Machine-learning estimates, not calculations

{"formula": "Pm-3m ThRh3(110) on I4/mcm Ta2Ni(110)", "xc": "surrogate r2SCAN+rVV10", "work of separation [J/m²]": 5.82}
{"formula": "LaInO3 (100) (Pnma) with a Na2S5 (110) (Pnma) overlayer", "xc": "surrogate r2SCAN+rVV10", "work of separation [J/m²]": 0.73}
{"formula": "SnO2 (110) (P4_2/mnm) with an AuSn4 (110) (Ccce) overlayer", "xc": "surrogate r2SCAN+rVV10", "remark": "this method failed a lab check: work of separation", "work of separation [J/m²]": 1.18}
{"formula": "Ti3InN (111) (Pm-3m) with a W (110) (Im-3m) overlayer", "xc": "surrogate r2SCAN+rVV10", "work of separation [J/m²]": 5.16}